1. Ag₂HgSnSeS₃ (P1̄): ML-r2SCAN+rVV10 shear elastic modulus 11.2 GPa
2. Sr₁₅H₆Se₂S₁₆ (R3̄m): ML-r2SCAN+rVV10 shear elastic modulus 22.9 GPa